SnO2–Al2O3–Y2O3 glass (62.1 mol% SnO2, 30.3 mol% Al2O3, 7.6 mol% Y2O3) | ML-r2SCAN+rVV10 (remark: a learned potential made the glass) | E 142 GPa
amorphous Pd28H31Si32Ti9 at 2.621 g/cm³ | ML-r2SCAN+rVV10 (remark: a learned potential made the glass) | E 141 GPa
Si0.6Al0.4O0.34N0.97 glass | ML-r2SCAN+rVV10 (remark: a learned potential made the glass) | E 215 GPa
amorphous Fe76Hf13Cr11 | ML-r²SCAN (remark: a learned potential made the glass; the modulus is about 15% above a fully relaxed glass's) | E 128 GPa
amorphous Si72Ga23Zr5 oxide | ML-r2SCAN+rVV10 (remark: a learned potential made the glass) | E 64 GPa
amorphous Si90O10 at 2.293 g/cm³ | ML-r2SCAN+rVV10 (remark: a learned potential made the glass) | E 111 GPa
Bi2O3–K2O–TiO2–Al2O3 glass (43.5 mol% Bi2O3, 27 mol% K2O, 26.1 mol% TiO2, 3.5 mol% Al2O3) | ML-r2SCAN+rVV10 (remark: a learned potential made the glass) | E 37.1 GPa
HfO2–ZrO2–SiO2 glass (63 mol% HfO2, 24 mol% ZrO2, 13 mol% SiO2) | ML-r2SCAN+rVV10 (remark: a learned potential made the glass) | E 135 GPa
glassy Al50Y41Co9 (at.%) | ML-r²SCAN (remark: a learned potential made the glass; the modulus is about 15% above a fully relaxed glass's) | E 75 GPa
Bi2O3–GeO2–SiO2 glass (32.5 mol% Bi2O3, 51.7 mol% GeO2, 15.9 mol% SiO2) | ML-r2SCAN+rVV10 (remark: a learned potential made the glass) | E 53 GPa
Mg12Se51S37 glass (at.%) | ML-r2SCAN+rVV10 (remark: a learned potential made the glass) | E 15.0 GPa
Hf33P67 glass (at.%) | ML-r2SCAN+rVV10 (remark: a learned potential made the glass) | E 103 GPa